{"formula": "Al4PtO7", "sg": "Pmn21", "case": "substitutional europium impurity at the platinum site (Eu(Pt))", "xc": "ML-HSE06", "remark": "further charges may be stable", "transition level above valence band (+1/0) [eV]": 1.83}
{"formula": "Zr3Ta2AlRh", "sg": "P-62m", "xc": "ML-r²SCAN", "formation energy [eV per atom]": -0.36}
{"formula": "amorphous La0.8N0.2O1.5 on monolayer MoS2", "xc": "ML-r2SCAN with hybrid band edges", "remark": "a learned potential made the glass; this method failed a lab check", "electron barrier [eV]": 3.22}
{"formula": "NaF(100) [Fm-3m]/CuGaSe2(110) [I-42d] heterointerface", "xc": "ML-r2SCAN+rVV10 with HSE06 band edges", "valence offset (film less substrate) [eV]": -4.47}
{"formula": "GeRu2O7", "sg": "C2/c", "xc": "ML-r2SCAN+U", "formation energy [eV per atom]": -1.26}
{"formula": "Ni4PdCu4", "sg": "I4/mmm", "xc": "ML-r²SCAN", "shear modulus [GPa]": 69}
{"formula": "La3Pd4As4", "sg": "Immm", "xc": "ML-r²SCAN", "plasma frequency [eV]": 2.44}
{"formula": "NaInTe2", "sg": "I4/mcm", "case": "T = 300 K", "xc": "ML-r2SCAN+rVV10", "isotopically pure lattice thermal conductivity [W/(m K)]": 0.85}
{"formula": "Y4Ru2Pd (01-15) surface", "sg": "R-3m", "xc": "ML-BEEF-vdW, on RPBE's structures", "adsorption energy of Cl by BEEF-vdW [eV]": -2.69}
{"formula": "CsCl-type RhHf", "xc": "ML-r²SCAN", "resistivity at 300 K [μΩ cm]": 25.9}
{"formula": "amorphous Al64Si36 oxynitride with 32% N", "xc": "ML-r2SCAN+rVV10", "remark": "a learned potential made the glass", "Young's modulus [GPa]": 166}
{"formula": "Hf12ZrAl4Au3S4", "sg": "P-3m1", "xc": "ML-r²SCAN", "shear modulus [GPa]": 63}
{"formula": "Sn(101)/single-layer antimonene junction", "xc": "ML-r2SCAN+rVV10", "unrelaxed work of separation [J/m²]": 0.44}
{"formula": "a-Al2O3 with a Fe3Si metal gate, interfacial oxygen 4.5 nm⁻²", "xc": "ML-r²SCAN", "remark": "a learned potential made the glass; this method failed a lab check", "effective work function [eV]": 4.99}
{"formula": "CaMg2Au3 (110) surface", "sg": "P4/mmm", "xc": "ML-r²SCAN", "adsorption energy of N by r2SCAN [eV]": 0.47}
{"formula": "LiCa2Si2", "sg": "P4/mbm", "case": "(001) surface", "xc": "ML-r²SCAN", "work function [eV]": 2.92}
{"formula": "BaVAg3AsSe8", "sg": "P-1", "case": "arsenic on the silver site (As(Ag)), at the chemical potential limit most favorable to the defect", "xc": "ML-r2SCAN with HSE06 band edges", "remark": "further charges may be stable", "formation energy with Fermi level in mid gap [eV]": 0.73}
{"formula": "Ba2ZnO3(001) [C2/c]/Si(110) [Fd-3m] heterointerface, coincidence cell 4", "xc": "ML-r2SCAN+rVV10 with HSE06 band edges", "valence offset (film less substrate) [eV]": -2.76}
{"formula": "ordered AlSb0.75As0.25", "sg": "P-43m", "case": "substitutional magnesium impurity at the aluminum site (Mg(Al))", "xc": "an ML model of the study of a defect (r2SCAN+rVV10, against HSE06's band edges)", "remark": "further charges may be stable", "defect's formation energy in mid-gap, under the growth that favours it [eV]": 0.44}
{"formula": "BiAlO3/AgTaO3 heterojunction, (001) orientation, at the in-plane lattice constant of LSAT", "xc": "an ML model of a dielectric-dependent hybrid with spin–orbit coupling", "remark": "this method failed a lab check", "hole barrier from the first layer into the second [eV]": -0.11}
{"formula": "Ba5Li2Sc3Ga2F27", "sg": "C2/c", "xc": "ML-r²SCAN", "mean lattice thermal conductivity with one isotope of each element at 300 K by the Boltzmann equation in r2SCAN [W/(m K)]": 1.18}
{"formula": "Ba2Ag2Te3", "sg": "C2/m", "case": "temperature: 300", "xc": "ML-r²SCAN", "mean lattice thermal conductivity with one isotope of each element at 300 K by the Boltzmann equation in r2SCAN [W/(m K)]": 0.55}
{"formula": "ScMg2Pt", "sg": "F-43m", "xc": "ML-r²SCAN", "bulk modulus [GPa]": 91}
{"formula": "MgIn2N4 (100) surface", "sg": "Pbcn", "xc": "ML-r²SCAN", "ionization potential [eV]": 4.26}